Surrogate-model predictions

ML-predicted r2SCAN+rVV10 gives Au(110) [Fm3̄m]/TeO₃(011̄2) [R3̄c] (remark: this method failed a lab check: work of separation) a work per unit area to separate the interface into two free surfaces of 1.77 J/m2.
ML-predicted r2SCAN+rVV10 gives TiN(100) [Fm3̄m]/SrH₂(100) [Pnma] (remark: this method failed a lab check: work of separation) a work per unit area to separate the interface into two free surfaces of 0.99 J/m2.
ML-predicted r2SCAN+rVV10 predicts that YPt₂(110) [Fd3̄m]/TaN(101̄1) [P6̄2m] has a work per unit area to separate the interface into two free surfaces of 3 J/m2.
ML-predicted r2SCAN+rVV10 gives YB₂(112̄0) [P6/mmm]/Ir₃Si₄(100) [Pnma] a work per unit area to separate the interface into two free surfaces of 3.71 J/m2.
ML-predicted r2SCAN+rVV10 gives NdSb(100) [Fm3̄m]/CuAlS₂(110) [I4̄2d] (remark: this method failed a lab check: work of separation) a work per unit area to separate the interface into two free surfaces of 0.69 J/m2.
ML-predicted r2SCAN+rVV10 gives TaAs(103) [I4₁md]/Co(100) [Fm3̄m] a work per unit area to separate the interface into two free surfaces of 2.91 J/m2.
ML-predicted r2SCAN+rVV10 gives P-62m Pt2Ge(10-10) on P2/c GdTaO4(001) (remark: this method failed a lab check: work of separation) a work per unit area to separate the interface into two free surfaces of 0.92 J/m2.
ML-predicted r2SCAN+rVV10 predicts that Nb₂C(100) [Pnma]/Al₂O₃(011̄2) [R3̄c] (remark: this method failed a lab check: work of separation) has a work per unit area to separate the interface into two free surfaces of 1.69 J/m2.
ML-predicted r2SCAN+rVV10 predicts that MnPd(110) [P4/mmm]/ZrTe(101̄0) [P6̄m2] has a work per unit area to separate the interface into two free surfaces of 1.38 J/m2.
ML-predicted r2SCAN+rVV10 gives YPt₃(111) [Pm3̄m]/NiSi₂(111) [Fm3̄m] a work per unit area to separate the interface into two free surfaces of 3.15 J/m2.
ML-predicted r2SCAN+rVV10 predicts that YB₂(101̄1) [P6/mmm]/MnPt(101) [P4/mmm] has a work per unit area to separate the interface into two free surfaces of 2.93 J/m2.
ML-predicted r2SCAN+rVV10 predicts that Mo₂B(001) [I4/mcm]/ZrS(001) [P4/nmm] has a work per unit area to separate the interface into two free surfaces of 3.02 J/m2.
ML-predicted r2SCAN+rVV10 predicts that RuAl(110) on HfGeO4(112) (scheelite structure) (remark: this method failed a lab check: a work of adhesion's change between two substrates) has a reversible work per unit area to separate the interface into two free surfaces of 2.23 J/m2.
ML-predicted r2SCAN+rVV10 gives Ti₅Al₂C₃(0001) [R3̄m]/Hf₅Ge₃(101̄0) [P6₃/mcm] a work per unit area to separate the interface into two free surfaces of 4.06 J/m2.
ML-predicted r2SCAN+rVV10 gives LaSe(100) [Fm3̄m]/PtGe(011) [Pnma] a work per unit area to separate the interface into two free surfaces of 1.87 J/m2.
ML-predicted r2SCAN+rVV10 gives Fd-3m ZrMo2(100) on Fm-3m ScSe(100) a work per unit area to separate the interface into two free surfaces of 2.63 J/m2.
ML-predicted r2SCAN+rVV10 gives Co₂Si(001) [Pnma]/SiO₂(101) [I4̄2d] (remark: this method failed a lab check: work of separation) a work per unit area to separate the interface into two free surfaces of 2 J/m2.
ML-predicted r2SCAN+rVV10 gives Im-3m Li(100) on R-3m PtCoO2(0001) a work per unit area to separate the interface into two free surfaces of 4.79 J/m2.
ML-predicted r2SCAN+rVV10 gives CuAu(101) on B-ended Mo2B(001) (CuAl2 structure) (remark: this method has passed no lab check, and failed one on pairs that react) a reversible work per unit area to separate the interface into two free surfaces of 3.16 J/m2.
ML-predicted r2SCAN+rVV10 predicts that Cu₂ZnSiTe₄(110) [I4̄2m]/KLaS₂(101̄4) [R3̄m] has a work per unit area to separate the interface into two free surfaces of 0.52 J/m2.
ML-predicted r2SCAN+rVV10 predicts that Sb(0001)/BiOCl(001) (remark: this method failed a lab check: a work of adhesion's change between two substrates) has a reversible work per unit area to separate the interface into two free surfaces of 0.26 J/m2.
ML-predicted r2SCAN+rVV10 gives RuB₂(100) [Pmmn]/YSi(001) [Cmcm] a work per unit area to separate the interface into two free surfaces of 2.54 J/m2.
ML-predicted r2SCAN+rVV10 predicts that PdAs₂(100) [Pa3̄]/BiInO₃(100) [Pna2₁] (remark: this method failed a lab check: work of separation) has a work per unit area to separate the interface into two free surfaces of 0.95 J/m2.
ML-predicted r2SCAN+rVV10 gives RhSi(110) [P2₁3]/CsPbF₃(110) [Pm3̄m] (remark: this method failed a lab check: work of separation) a work per unit area to separate the interface into two free surfaces of 0.9 J/m2.
ML-predicted r2SCAN+rVV10 gives Cmc21 Si2N2O(010) on P-3m1 Ho2O2Se(0001) a work per unit area to separate the interface into two free surfaces of 2.2 J/m2.
ML-predicted r2SCAN+rVV10 predicts that Tl(0001)/Si-terminated La₂SiO₅(010) (remark: this method failed a lab check: a work of adhesion's change between two substrates) has a reversible work per unit area to separate the interface into two free surfaces of 0.45 J/m2.
ML-predicted r2SCAN+rVV10 gives Ni₃S₂(101̄1) [R32]/HfW₂(100) [Fd3̄m] a work per unit area to separate the interface into two free surfaces of 3.66 J/m2.
ML-predicted r2SCAN+rVV10 predicts that VB₂(101̄1) [P6/mmm]/CuAu(101) [P4/mmm] has a work per unit area to separate the interface into two free surfaces of 2.48 J/m2.
ML-predicted r2SCAN+rVV10 gives P63/mmc Re(0001) on Fddd TiGe2(010) a work per unit area to separate the interface into two free surfaces of 3.65 J/m2.
ML-predicted r2SCAN+rVV10 predicts that Mo₃Ga(110) [Pm3̄n]/LaH₂(110) [Fm3̄m] has a work per unit area to separate the interface into two free surfaces of 2.56 J/m2.
ML-predicted r2SCAN+rVV10 predicts that AuSn(101̄1) [P6₃/mmc]/Nb₄N₅(001) [I4/m] has a work per unit area to separate the interface into two free surfaces of 1.26 J/m2.
ML-predicted r2SCAN+rVV10 gives NiSb₂(101) [Pnnm]/TaB₂(101̄2) [P6/mmm] a work per unit area to separate the interface into two free surfaces of 2.35 J/m2.